Estimates, from a fitted model

# ML-estimated volume per atom [Å³]; ML-estimated enthalpy of formation ΔH_f [eV/atom]
Np3O4: 14.9 -3.3
UTa3O10: 12.9 -3.2
Br3FrY: 35 -2.0
LaCu(UO4)2: 14.0 -3.1
P21/c CsUH3SO8: 14.5 -2.0
UPTe4N2O6: 21 -1.3
Li3H3PoCl8: 20 -1.2
AsTe0.1U0.9: 24 -1.1